## AsZn2PO6 (No. 2)
ML-r²SCAN results
electronic permittivity: 3.27

## CoFeV2O8 (No. 160)
ML-HSE results
electronic permittivity: 5.20

## SnCa3TeO4 (No. 63)
ML-r2SCAN and r2SCAN+rVV10 results
electronic permittivity: 4.63

## K4SeF2 (Im-3m)
ML-r²SCAN results
electronic permittivity by r2SCAN: 2.68

## Sc2SiSb2O10 (No. 109)
ML-r²SCAN results
electronic permittivity: 4.01

## NbGaBa2O6 (No. 225)
ML-HSE results
electronic permittivity: 4.47

## MgPO3 (No. 2)
ML-HSE06, on the structure from r2SCAN+U results
electronic permittivity: 2.64

## La5Si2BO13 (No. 6)
ML-r²SCAN results
electronic permittivity by r2SCAN: 3.69

## Ca3Na3Ge4Sb8 (No. 9)
ML-r²SCAN results
electronic permittivity by r2SCAN: 12.7

## stillwellite-type BaBAsO5
ML-HSE results
electronic permittivity: 2.83

## ZnCsPO4 (No. 33)
ML-HSE results
electronic permittivity: 2.50

## K3B12H12Cl (No. 166)
ML-HSE results
electronic permittivity: 2.73

## CaSb2F12 (No. 2)
ML-r2SCAN and r2SCAN+rVV10 results
electronic permittivity: 2.07

## CrTmB4 (No. 55)
ML-r2SCANh results
electronic permittivity: 23.3

## LiSi3Sn3F5 (Cmcm)
ML-r²SCAN results
electronic permittivity by r2SCAN: 7.03

## RhAlAg2O4 (No. 12)
ML-r²SCAN results
electronic permittivity by r2SCAN: 7.22